Crystal  Space group  Theory  Remark  Estimated band gap [eV]
Tm2LiNaTe4  C2  ML-G0W0 with spin-orbit coupling  4f levels left out  2.01
BiRuHf  F-43m  ML-HSE06  -  0.00